Estimates for ideal, clean interfaces

With surrogate r2SCAN+rVV10, we obtain for orthorhombic BaSiN2(010) covered by cubic LaRh2(110) (remark: this method failed a lab check: work of separation) an ideal work of separation (W_sep) of 1.4 J m-2.
With surrogate r2SCAN+rVV10, we obtain for tetragonal Rb2HgO2(001) covered by InSe(0001) [P63/mmc] an ideal work of separation (W_sep) of 0.18 J m-2.
Calculations on tetragonal CdSnAs2(101) covered by zircon-type ZrSiO4(100) with surrogate r2SCAN+rVV10 yield an ideal work of separation (W_sep) of 0.56 J m-2.
With surrogate r2SCAN+rVV10, we obtain for Pt3Sn(111) on CaMoO4(112) (scheelite structure) (remark: this method failed a lab check: a work of adhesion's change between two substrates) a separation work of 0.66 J m-2.
Calculations on trigonal MgI2(0001) covered by hexagonal Pt2B(0001) with surrogate r2SCAN+rVV10 (remark: this method failed a lab check: work of separation) yield an ideal work of separation (W_sep) of 0.54 J m-2.
With surrogate r2SCAN+rVV10, we obtain for rhombohedral CaPdF6(01-12) covered by fcc Ag(111) (remark: this method failed a lab check: work of separation) an ideal work of separation (W_sep) of 1.13 J m-2.
Calculations on delafossite PtCoO2(01-12) covered by CsCl-type TmTl(110) with surrogate r2SCAN+rVV10 yield an ideal work of separation (W_sep) of 3.14 J m-2.
Calculations on orthorhombic La4O4Se3(110) covered by tetragonal NbTe4(110) with surrogate r2SCAN+rVV10 (remark: this method failed a lab check: work of separation) yield an ideal work of separation (W_sep) of 0.67 J m-2.
With surrogate r2SCAN+rVV10, we obtain for tetragonal K2MgH4(001) covered by cubic TaIr3(100) (remark: this method failed a lab check: work of separation) an ideal work of separation (W_sep) of 1.37 J m-2.
Calculations on monoclinic HfSe3(001) covered by β-NaN3(01-12) with surrogate r2SCAN+rVV10 yield an ideal work of separation (W_sep) of 0.27 J m-2.
Calculations on orthorhombic Co2Si(001) covered by δ-Ni2Si(100) with surrogate r2SCAN+rVV10 yield an ideal work of separation (W_sep) of 4.4 J m-2.
With surrogate r2SCAN+rVV10, we obtain for the interface between Tl(0001) and Sr-terminated SrZrO3(101) (orthorhombic perovskite structure) (remark: this method failed a lab check: a work of adhesion's change between two substrates) a separation work of 0.62 J m-2.
Calculations on cubic CuI(110) covered by monoclinic ScNbO4(110) with surrogate r2SCAN+rVV10 yield an ideal work of separation (W_sep) of 0.38 J m-2.
Calculations on trigonal CaMg2Bi2(0001) covered by hexagonal TaB2(10-11) with surrogate r2SCAN+rVV10 (remark: this method failed a lab check: work of separation) yield an ideal work of separation (W_sep) of 1.32 J m-2.
Calculations on Cmcm ScGe(010) on P-4m2 InGaP2(100) [zincblende (110)] with surrogate r2SCAN+rVV10 (remark: this method failed a lab check: work of separation) yield an ideal work of separation (W_sep) of 1.48 J m-2.
With surrogate r2SCAN+rVV10, we obtain for rhombohedral RbNdO2(0001) covered by cubic Nb3Sn(100) (remark: this method failed a lab check: work of separation) an ideal work of separation (W_sep) of 0.53 J m-2.
Calculations on tetragonal La2O2Te(103) covered by orthorhombic FeAl3Si2(100) with surrogate r2SCAN+rVV10 (remark: this method failed a lab check: work of separation) yield an ideal work of separation (W_sep) of 1.09 J m-2.
With surrogate r2SCAN+rVV10, we obtain for cubic TiN(100) covered by cubic Fe4N(110) an ideal work of separation (W_sep) of 3.1 J m-2.
With surrogate r2SCAN+rVV10, we obtain for tetragonal Ca3BN3(110) covered by C40 NbGe2(10-11) (remark: this method failed a lab check: work of separation) an ideal work of separation (W_sep) of 1.58 J m-2.
Calculations on tetragonal CuAl2(101) covered by orthorhombic SrSn(001) with surrogate r2SCAN+rVV10 yield an ideal work of separation (W_sep) of 1.41 J m-2.
Calculations on CaCu5-type YCo5(10-10) covered by cubic HfN(100) with surrogate r2SCAN+rVV10 yield an ideal work of separation (W_sep) of 3.91 J m-2.
Calculations on I4/mmm Ca4Bi2O(001) on I41/amd YPO4(110) with surrogate r2SCAN+rVV10 yield an ideal work of separation (W_sep) of 0.5 J m-2.
With surrogate r2SCAN+rVV10, we obtain for tetragonal Ba2ZnN2(001) covered by tetragonal LaOF(001) an ideal work of separation (W_sep) of 0.96 J m-2.
Calculations on the interface between Cd(0001) and PdSi(011) (MnP structure) with surrogate r2SCAN+rVV10 (remark: this method has passed no lab check, and failed one on pairs that react) yield a separation work of 1.58 J m-2.